Estimated by a model fitted to DFT

C at a Si site paired with Pd replacing a Si atom in diamond cubic Si [Fd-3m] was studied in ML-estimated HSE06, where its pair binding energy (C_Si(0) + Pd_Si(0) → C_Si–Pd_Si(0)) equals 0.62 eV.
Within ML-predicted HSE06, the Re-on-In substitution next to a single Be atom replacing In in bixbyite In2O3 is found to have a E_B (neutral) of 2.21 eV.
Within ML-predicted HSE06, an interstitial O atom adjacent to a single Mo atom replacing Zr in monoclinic ZrO2 [P21/c] is found to have a binding energy in the neutral charge state of 2.17 eV.
Within estimated HSE06, the first-neighbour pair formed by the Re-on-Ga substitution and a vacancy left by a missing N atom in wurtzite GaN is found to have a binding energy (positive if they attract) (between neutral defects) of 2.09 eV.
Within ML-predicted HSE06, interstitial K next to interstitial O in germanium is found to have a binding energy (positive if they attract) (K_i(+1) + O_i(0) → K_i–O_i(+1)) of 0.39 eV.
A complex of a tellurium atom occupying a selenium site and a nitrogen interstitial in 2H-WSe2 [P63/mmc] was studied in surrogate HSE06, where its neutral complex dissociation energy equals 0.01 eV.
Mg on Ga's site next to Se on P's site in zinc-blende GaP [F-43m] was studied in ML-predicted HSE06, where its defect-pair binding energy for Mg_Ga(-1) + Se_P(+1) → Mg_Ga–Se_P(0) equals 0.67 eV.
A complex of substitutional Cd on the Sn sublattice and a Cl interstitial in rutile SnO2 was studied in surrogate HSE06, where its binding energy for E_F pinned at the valence band's top equals 0.57 eV.